ML estimates (not calculations)

We ran an ML model of the study of a defect (r2SCAN+rVV10, against HSE06's band edges) on a Sb dopant on a Te site (SbTe) in orthorhombic Rb$_{2}$Te [Pnma] (remark: further charges may be stable) and found that its defect formation energy (DFE) with E$_{F}$ at the center of the band gap, under defect-favoring growth conditions is 0.58 eV. We ran an ML model of the study of a defect (r2SCAN+rVV10, against HSE06's band edges) on interstitial Cu (Cu$_\text{i}$) in orthorhombic W$_{3}$TeSe$_{5}$ [Cmc2$_{1}$] (remark: further charges may be stable) and found that its defect formation energy (DFE) with E$_{F}$ at the center of the band gap, under defect-favoring growth conditions is 1.36 eV. When a F dopant on an O site (FO) in triclinic ZnIn$_{2}$Rh$_{2}$PbO$_{9}$ [P-1] is calculated with an ML model of the study of a defect (r2SCAN, against HSE06's band edges) (remark: further charges may be stable), the defect formation energy (DFE) with E$_{F}$ at the center of the band gap, under defect-favoring growth conditions is 0.13 eV. We ran an ML model of the study of a defect (r2SCAN+rVV10, against HSE06's band edges) on the point defect Hᵢ in Li₂AgAlAs₂ [I4̄2d] (remark: further charges may be stable) and found that its defect formation energy (DFE) with E$_{F}$ at the center of the band gap, under defect-favoring growth conditions is 1.84 eV.